All results below come from a machine-learned surrogate that estimates what the named method would give; none is a calculation or measurement. Some random noise has been added.

The segregation energy (best interface site versus semiconductor bulk, negative values favour pile-up) that estimated r2SCAN assigns to Mg on a host lattice site at the interface of HfGe on Si(110) (remark: an idealized interface) is -3.69 eV.
For bulk hexagonal BN containing Be substituting for B and a single Pd interstitial as nearest neighbours, the binding energy (neutral pair relative to its separate neutral parts, positive if bound) at the estimated HSE06 level of theory is 4.40 eV.
In the estimated r2SCAN description of a film of Pd(111) on Hf-ended orthorhombic perovskite-type SrHfO3(101) with a sheet density of 3.0e14 Cl atoms per cm² at the interface (remark: not checked against measurements), the relaxed interfacial work of separation is 0.2 J/m2.
The table lists the estimated r2SCAN+rVV10 film-substrate work of separation (including relaxation, with the impurity remaining on the surface where it is more stable) for Os(0001) deposited over O at 0.67 monolayer coverage on wurtzite-type BeO(11-20) (remark: this method failed a lab check: a work of adhesion's change between two substrates) as about 0.7 J/m2.
The predicted trapping energy (energy released when the neutral cluster binds one more neutral interstitial) for the vacancy-centred N3V cluster in Si after capturing the Na interstitial, using estimated HSE06, is 4.0 eV.
In this work, the binding energy (energy released when two neutral defects form a neutral pair) for the In_Be substitutional defect directly beside Pt at a site normally held by Be in wurtzite BeO at the estimated HSE06 level is 1.0 eV.
Estimated r2SCAN energy of segregation (dopant at the optimal interface site minus dopant in the semiconductor) for the Se_Si substitutional defect at the interface between ScNi2Ga (relaxed from COD 1523490) and Si(110) (remark: an idealized interface): about -1.8 eV.
For a single Se atom replacing Si at the plane of contact between amorphous Al0.6Ti0.4O1.7 and Si(001) (remark: an idealized interface; a learned potential made the glass), estimated r2SCAN gives the segregation energy (energy change on moving the dopant from inside the semiconductor to its most stable interface site) as -0.7 eV.
What does estimated r2SCAN+rVV10 give for the separation energy per unit area (after relaxation, impurity kept on the side that minimizes the energy) of the interface between Mo(110) and KCl(001) (rock salt structure) containing 3/4 ML of B (remark: this method failed a lab check: a work of adhesion's change between two substrates)? 0.4 J/m².
For the relaxed separation work for K(110) on B-ended CuAl2-type Ta2B(001) with B at an areal density of 6.7 nm^-2 between them (remark: not checked against measurements), the estimated r2SCAN value is 1.4 J/m².
Turning to the first-neighbour pair formed by Ta at a site normally held by Te and one P atom in place of a host Mo atom in monolayer MoTe2, the estimated HSE06 pairing energy (isolated neutral defects minus neutral pair, positive if bound) amounts to 2.96 eV.
The defect-defect binding energy for monolayer WSe2 containing S at a site normally held by Se and B substituting for W as nearest neighbours (remark: all defects neutral), according to estimated HSE06, is 0.34 eV.
